Estimated by a model fitted to DFT

ML-predicted r2SCAN+rVV10 gives body-centered tetragonal In(110) deposited on rhombohedral LaAlO<sub>3</sub>(01-12) (remark: this method failed a lab check: work of separation) a separation work of 1.2 J/m^2.

ML-predicted r2SCAN+rVV10 gives fcc Al(110) deposited on cubic KZnF<sub>3</sub>(110) (remark: this method failed a lab check: work of separation) a separation work of 1.16 J/m^2.